Estimates for ideal, clean interfaces

Within ML-estimated r2SCAN+rVV10, a RbI(100)/monoclinic BiVO4(010) junction is found to have a work of interfacial separation of 0.5 J/m2.

Within ML-estimated r2SCAN+rVV10, a HoTl(111)/ScGe2(010) junction is found to have a work of interfacial separation of 2.3 J/m2.

Within ML-estimated r2SCAN+rVV10, a Pd(111)/ZrSi2(021) junction is found to have a work of interfacial separation of 4.3 J/m2.

a Hf(10-11)/Ba4As2O(110) junction was studied in ML-estimated r2SCAN+rVV10 (remark: this method failed a lab check: work of separation), where its work of interfacial separation equals 1.1 J/m2.

Within ML-estimated r2SCAN+rVV10, a Mo2N(001)/Zr2Si(001) junction is found to have a work of interfacial separation of 4.1 J/m2.

Within ML-estimated r2SCAN+rVV10, a Zr(0001)/InP(110) junction (remark: this method failed a lab check: work of separation) is found to have a work of interfacial separation of 2.8 J/m2.

a SrCl2(111)/TlBiS2(0001) junction was studied in ML-estimated r2SCAN+rVV10, where its work of interfacial separation equals 0.2 J/m2.

Within ML-estimated r2SCAN+rVV10, a Ba2Nb5O9(001)/FePt(100) junction is found to have a work of interfacial separation of 2.1 J/m2.

Within ML-estimated r2SCAN+rVV10, Pnnm NiSb2(010) on I-42d CuAlS2(101) (remark: this method failed a lab check: work of separation) is found to have a work of interfacial separation of 0.7 J/m2.

a HoTe(100)/CuSe2(101) junction was studied in ML-estimated r2SCAN+rVV10, where its work of interfacial separation equals 1.4 J/m2.

a rhombohedral Al2O3(0001)/SrIn2P2(0001) junction was studied in ML-estimated r2SCAN+rVV10, where its work of interfacial separation equals 1 J/m2.

a Nb2AlC(0001)/YGa2(11-20) junction was studied in ML-estimated r2SCAN+rVV10, where its work of interfacial separation equals 3.6 J/m2.

Within ML-estimated r2SCAN+rVV10, Pnma Ir2Si(010) on Fd-3m TiW(110) [bcc (110)] is found to have a work of interfacial separation of 6.1 J/m2.

a VIr3(110)/Tm2O2S(0001) junction was studied in ML-estimated r2SCAN+rVV10 (remark: this method failed a lab check: work of separation), where its work of interfacial separation equals 2.2 J/m2.

Within ML-estimated r2SCAN+rVV10, a Nb2O5(100)/Ca2SnO4(010) junction is found to have a work of interfacial separation of 1.4 J/m2.

a Mg3NF3(100)/PtAs2(100) junction was studied in ML-estimated r2SCAN+rVV10, where its work of interfacial separation equals 0.9 J/m2.

a CaBr2(010)/BAsO4(100) junction was studied in ML-estimated r2SCAN+rVV10, where its work of interfacial separation equals 0.6 J/m2.

Within ML-estimated r2SCAN+rVV10, a hexagonal C(0001)/CaAg(111) junction is found to have a work of interfacial separation of 0.5 J/m2.

P213 CoSi(110) on P4/mbm Mo3B2(201) was studied in ML-estimated r2SCAN+rVV10, where its work of interfacial separation equals 3.9 J/m2.

Within ML-estimated r2SCAN+rVV10, a NbAs(001)/rhombohedral Al2O3(0001) junction (remark: this method failed a lab check: work of separation) is found to have a work of interfacial separation of 2 J/m2.

a NdSb(100)/LaBO3(101) junction was studied in ML-estimated r2SCAN+rVV10 (remark: this method failed a lab check: work of separation), where its work of interfacial separation equals 0.7 J/m2.

a SrTl(111)/ScSb(100) junction was studied in ML-estimated r2SCAN+rVV10, where its work of interfacial separation equals 1.1 J/m2.

Within ML-estimated r2SCAN+rVV10, a TaRu(111)/La2BiO2(101) junction is found to have a work of interfacial separation of 2.6 J/m2.

Ca(111) on Sr-ended SrSnO3(010) (orthorhombic perovskite structure) was studied in ML-estimated r2SCAN+rVV10 (remark: this method failed a lab check: a work of adhesion's change between two substrates), where its work of separation (WoS) equals 1.2 J/m2.

R-3 YI3(0001) on P-3m1 MgBe2N2(0001) was studied in ML-estimated r2SCAN+rVV10, where its work of interfacial separation equals 0.2 J/m2.

Within ML-estimated r2SCAN+rVV10, a CoPt(100)/Nb3B2(110) junction is found to have a work of interfacial separation of 5 J/m2.

Within ML-estimated r2SCAN+rVV10, a ThSe(100)/SnO(001) junction (remark: this method failed a lab check: work of separation) is found to have a work of interfacial separation of 0.6 J/m2.

a Ru(0001)/Cs2ZrCl6(111) junction was studied in ML-estimated r2SCAN+rVV10 (remark: this method failed a lab check: work of separation), where its work of interfacial separation equals 0.5 J/m2.

Within ML-estimated r2SCAN+rVV10, an Al(111)/Rb2Te(111) junction (remark: this method failed a lab check: work of separation) is found to have a work of interfacial separation of 0.3 J/m2.

Within ML-estimated r2SCAN+rVV10, an YCu5(11-21)/Ru(0001) junction is found to have a work of interfacial separation of 3.9 J/m2.

Within ML-estimated r2SCAN+rVV10, R-3m Sb(0001) on P-1 HfZrO4(001) [baddeleyite (001)] (remark: this method failed a lab check: work of separation) is found to have a work of interfacial separation of 0.4 J/m2.

Within ML-estimated r2SCAN+rVV10, a TmTl(110)/BaF2(110) junction (remark: this method failed a lab check: work of separation) is found to have a work of interfacial separation of 0.8 J/m2.